Predictions of a model fitted to DFT for real and hypothetical materials (not first-principles results)

Calculations on Ba3CaS4 (Cmmm) (at 300 K) with ML-r2SCAN+rVV10 yield a frequency at which the normalised accumulated lattice thermal conductivity reaches 90% of 98 cm⁻¹.
With ML-r2SCAN+U+rVV10, we obtain for PuVCl₅ (P2₁/m, no. 11) (temp. 300 K) a frequency at which the normalised accumulated lattice thermal conductivity reaches 90% of 94 cm⁻¹.
Calculations on Cs₃Mg₂Zn₃As₅ (P4/nmm, no. 129) (temp. 300 K) with ML-r²SCAN yield a frequency at which the normalised accumulated lattice thermal conductivity reaches 90% of 116 cm⁻¹.
With ML-r2SCAN+U, we obtain for Ni3O2F4 (P42/mnm) (at 300 K) a frequency at which the normalised accumulated lattice thermal conductivity reaches 90% of 204 cm⁻¹.
With ML-r2SCAN+rVV10, we obtain for K(H₂)(SH) (Pmc2₁, no. 26) (temp. 300 K) a frequency at which the normalised accumulated lattice thermal conductivity reaches 90% of 117 cm⁻¹.
With ML-r²SCAN, we obtain for C₁₇H₁₄O₆S (P-1, no. 2) (temp. 300 K) a frequency at which the normalised accumulated lattice thermal conductivity reaches 90% of 154 cm⁻¹.
Calculations on Sr₃Ti₂O₇ (I4/mmm, no. 139) (temp. 300 K) with ML-r2SCAN+U yield a frequency at which the normalised accumulated lattice thermal conductivity reaches 90% of 367 cm⁻¹.
With ML-r²SCAN, we obtain for LuInO₂(O₂) (Cm, no. 8) (temp. 300 K) a frequency at which the normalised accumulated lattice thermal conductivity reaches 90% of 145 cm⁻¹.
With ML-r2SCAN+rVV10, we obtain for SrCaZnAs₂ (Cmc2₁, no. 36) (temp. 300 K) a frequency at which the normalised accumulated lattice thermal conductivity reaches 90% of 135 cm⁻¹.
Calculations on Ba₂NiPuO₆ (I4/m, no. 87) (temp. 300 K) with ML-r2SCAN+U yield a frequency at which the normalised accumulated lattice thermal conductivity reaches 90% of 282 cm⁻¹.
With ML-r2SCAN+U, we obtain for AlCr7As3W2O23 (R3) (at 300 K) a frequency at which the normalised accumulated lattice thermal conductivity reaches 90% of 138 cm⁻¹.
With ML-r2SCAN+rVV10, we obtain for ordered Ca₃Mg₀.₆Cd₀.₄Te₄ (Pmc2₁, no. 26) (temp. 300 K) a frequency at which the normalised accumulated lattice thermal conductivity reaches 90% of 88 cm⁻¹.
Calculations on Ba₃Si₄Te₆ (P2₁/m, no. 11) (temp. 300 K) with ML-r²SCAN yield a frequency at which the normalised accumulated lattice thermal conductivity reaches 90% of 78 cm⁻¹.
Calculations on BaSbF₇ (P-1, no. 2) (temp. 300 K) with ML-r²SCAN yield a frequency at which the normalised accumulated lattice thermal conductivity reaches 90% of 279 cm⁻¹.
Calculations on SrSi(BO₃)₂ (R-3, no. 148) (temp. 300 K) with ML-r²SCAN yield a frequency at which the normalised accumulated lattice thermal conductivity reaches 90% of 309 cm⁻¹.
With ML-r²SCAN, we obtain for Ca3Ge4P6 (P21/m) (at 300 K) a frequency at which the normalised accumulated lattice thermal conductivity reaches 90% of 140 cm⁻¹.
Calculations on Fr2Rb2ReRuF12 (P-1) (at 300 K) with ML-r²SCAN yield a frequency at which the normalised accumulated lattice thermal conductivity reaches 90% of 120 cm⁻¹.
Calculations on Mn₂CaZnGa₂F₁₄ (C2/c, no. 15) (temp. 300 K) with ML-r²SCAN yield a frequency at which the normalised accumulated lattice thermal conductivity reaches 90% of 186 cm⁻¹.
With ML-r²SCAN, we obtain for Cu₂AlCr₂S₆ (C2/m, no. 12) (temp. 300 K) a frequency at which the normalised accumulated lattice thermal conductivity reaches 90% of 138 cm⁻¹.
Calculations on SrLa₂HfO₆ (R3, no. 146) (temp. 300 K) with ML-r2SCAN+U yield a frequency at which the normalised accumulated lattice thermal conductivity reaches 90% of 116 cm⁻¹.
With ML-r²SCAN, we obtain for RbMg(CO₃)F (P-62m, no. 189) (temp. 300 K) a frequency at which the normalised accumulated lattice thermal conductivity reaches 90% of 331 cm⁻¹.
With ML-r²SCAN, we obtain for KSbO₃ (Fd-3m, no. 227) (temp. 300 K) a frequency at which the normalised accumulated lattice thermal conductivity reaches 90% of 383 cm⁻¹.
Calculations on Sc₂Cr₃Te₃AuO₁₈ (P-1, no. 2) (temp. 300 K) with ML-r²SCAN yield a frequency at which the normalised accumulated lattice thermal conductivity reaches 90% of 192 cm⁻¹.
Calculations on K₃Mn₇MoCl₂₀ (Cmce, no. 64) (temp. 300 K) with ML-r2SCAN+U+rVV10 yield a frequency at which the normalised accumulated lattice thermal conductivity reaches 90% of 92 cm⁻¹.